Machine-learning estimates, not calculations

compound, symmetry, case, method, result
wurtzite GaN, No. 186, interstitial fluorine complexed with interstitial iron (F_i–Fe_i), ML-predicted HSE06, binding energy of the complex (positive if bound) for F_i′ + Fe_i^• → (F_i-Fe_i)^× 0.95 eV
baddeleyite (ZrO2), -, indium incorporated on the zirconium sublattice complexed with strontium incorporated on the zirconium sublattice (InZr–SrZr), estimated HSE06, binding energy of the complex (positive if bound) for Fermi level in the middle of the gap -0.23 eV
2H-MoS2, P63/mmc, W on Mo's site next to W on Mo's site, estimated HSE06, binding energy of the complex (positive if bound) for W_Mo^× + W_Mo^× → (W_Mo-W_Mo)^× -0.17 eV
ordered Hf0.5Zr0.5O2, No. 7, "iron incorporated on the zirconium sublattice complexed with yttrium incorporated on the zirconium sublattice (FeZr–YZr), compositionally ordered alloy", ML-predicted HSE06, binding energy of the complex (positive if bound) for neutral defects 0.6 eV